Surrogate-model predictions

silicon ditelluride (0001) on a chromium aluminum carbide (0001) substrate | surrogate r2SCAN+rVV10 | W_sep: 2.99 J m-2
LaNi₂(110) on a scandium(III) telluride (001) substrate | surrogate r2SCAN+rVV10 (remark: this method failed a lab check: work of separation) | W_sep: 1.7 J m-2
tungsten(110) on a spinel-structured magnesium aluminate (001) substrate | surrogate r2SCAN+rVV10 (remark: this method failed a lab check: a work of adhesion's change between two substrates) | W_sep: 1.15 J m-2
titanium digermanide (001) on a Ti₂AlC(0001) substrate | surrogate r2SCAN+rVV10 | W_sep: 4.11 J m-2
rhenium(101̄0) on a manganese antimonide (101̄0) substrate | surrogate r2SCAN+rVV10 | W_sep: 2.91 J m-2
platinum silicide (011) on a tantalum dioxide (110) substrate | surrogate r2SCAN+rVV10 | W_sep: 1.62 J m-2
aluminum arsenide (110) on a NaRhO₂(0001) substrate | surrogate r2SCAN+rVV10 | W_sep: 0.64 J m-2
Pm-3m TbZn(111) on Pm-3m TmAu(100) | surrogate r2SCAN+rVV10 | W_sep: 2.67 J m-2
Pnma Pt2Ge3(201) on F-43m LiZnN(100) | surrogate r2SCAN+rVV10 (remark: this method failed a lab check: work of separation) | W_sep: 1.98 J m-2
Pm-3m LaCd(100) on I-4 Ni3P(110) | surrogate r2SCAN+rVV10 | W_sep: 2.95 J m-2
titanium disilicide (010) [Fddd] on a V₈N(100) substrate | surrogate r2SCAN+rVV10 | W_sep: 4.46 J m-2
nickel monoboride (010) on a SrNbO₃(010) substrate | surrogate r2SCAN+rVV10 | W_sep: 2.33 J m-2
platinum monogermanide (001) on a Bi₂TeO₆(010) substrate | surrogate r2SCAN+rVV10 (remark: this method failed a lab check: work of separation) | W_sep: 1.47 J m-2
R-3m Bi4Se3(0001) on Cmcm Hf3AlN(001) | surrogate r2SCAN+rVV10 | W_sep: 2.35 J m-2
Nb₃Se₄(101̄0) on a thorium mononitride (100) substrate | surrogate r2SCAN+rVV10 | W_sep: 1.53 J m-2
silver subfluoride (101̄0) on an YGe(001) substrate | surrogate r2SCAN+rVV10 | W_sep: 2.71 J m-2
Pbam Ru5Si3(010) on Pnma BaCO3(001) | surrogate r2SCAN+rVV10 (remark: this method failed a lab check: work of separation) | W_sep: 0.66 J m-2
Pt(001) on AlPO4(10−12) (berlinite structure) | surrogate r2SCAN+rVV10 (remark: this method failed a lab check: a work of adhesion's change between two substrates) | W_sep: 0.69 J m-2
Fm-3m TaC(100) on P63/mmc Re(10-11) | surrogate r2SCAN+rVV10 | W_sep: 4.06 J m-2
Ti₂AlC(0001) on a Nb₃Au(110) substrate | surrogate r2SCAN+rVV10 | W_sep: 4.25 J m-2
ruthenium aluminide (110) on a scheelite-structured calcium molybdate (112) substrate | surrogate r2SCAN+rVV10 (remark: this method failed a lab check: a work of adhesion's change between two substrates) | W_sep: 0.95 J m-2
LaRh₂(111) on an YbHg(111) substrate | surrogate r2SCAN+rVV10 | W_sep: 2.44 J m-2
copper(I) bromide (110) on a cadmium germanium arsenide (100) substrate | surrogate r2SCAN+rVV10 | W_sep: 0.34 J m-2
silver(111) on a rock salt-structured hafnium carbide (110) substrate | surrogate r2SCAN+rVV10 (remark: this method has passed no lab check, and failed one on pairs that react) | W_sep: 2.66 J m-2
sodium(110) on a rhodium(III) sulfide (010) substrate | surrogate r2SCAN+rVV10 (remark: this method failed a lab check: work of separation) | W_sep: 1.6 J m-2
nickel(111) on a rutile-structured zinc fluoride (100) substrate | surrogate r2SCAN+rVV10 (remark: this method has passed no lab check, and failed one on pairs that react) | W_sep: 0.68 J m-2
nickel disilicide (110) on a potassium selenide (110) substrate | surrogate r2SCAN+rVV10 (remark: this method failed a lab check: work of separation) | W_sep: 0.66 J m-2
ZrRu(110) on a dihafnium silicide (211) substrate | surrogate r2SCAN+rVV10 | W_sep: 3.99 J m-2
copper indium telluride (110) on a KHoS₂(101̄4) substrate | surrogate r2SCAN+rVV10 | W_sep: 0.46 J m-2
NiSi₃P₄(100) on a strontium manganite (100) substrate | surrogate r2SCAN+rVV10 | W_sep: 1.74 J m-2
Nb₃Te₄(101̄0) on a LaGa₂(0001) substrate | surrogate r2SCAN+rVV10 | W_sep: 1.65 J m-2
yttrium tantalate (001) on a lithium peroxide (112̄0) substrate | surrogate r2SCAN+rVV10 | W_sep: 1.45 J m-2